At the ML-DFT-r2SCAN level, YPd4Si (Cmmm) shows a mean imaginary part of the interband dielectric function from 800 to 2500 nm of 38.8.
At the ML-DFT-r2SCAN level, In2TiIr9 (P4/mmm) shows a mean imaginary part of the interband dielectric function from 800 to 2500 nm of 54.9.
According to ML-DFT-r2SCAN, Co6Mo5Ga (Immm) has a mean imaginary part of the interband dielectric function from 800 to 2500 nm of 61.4.
At the ML-DFT-r2SCAN level, Mn6Cu2NiGe3 (P-3m1) shows a mean imaginary part of the interband dielectric function from 800 to 2500 nm of 30.7.
At the ML-DFT-r2SCAN level, PdCuAl2 (P4/mmm) shows a mean imaginary part of the interband dielectric function from 800 to 2500 nm of 12.4.
According to ML-DFT-r2SCAN, Zr3AuNi (Cmcm) has a mean imaginary part of the interband dielectric function from 800 to 2500 nm of 51.4.
According to ML-DFT-r2SCAN, SrAg2ZnAl (Imm2) has a mean imaginary part of the interband dielectric function from 800 to 2500 nm of 36.0.
At the ML-DFT-r2SCAN level, La4Sn5Ge6 (Cmc2_1) shows a mean imaginary part of the interband dielectric function from 800 to 2500 nm of 46.6.
According to ML-DFT-r2SCAN, Zn2Ru (I4/mmm) has a mean imaginary part of the interband dielectric function from 800 to 2500 nm of 18.6.
According to ML-DFT-r2SCAN, HfZrIr4Zn2 (P4/mmm) has a mean imaginary part of the interband dielectric function from 800 to 2500 nm of 45.9.
At the ML-DFT-r2SCAN level, Pd4AgBi (P-4m2) shows a mean imaginary part of the interband dielectric function from 800 to 2500 nm of 43.4.
At the ML-DFT-r2SCAN level, PdAuAs (F-43m) shows a mean imaginary part of the interband dielectric function from 800 to 2500 nm of 24.9.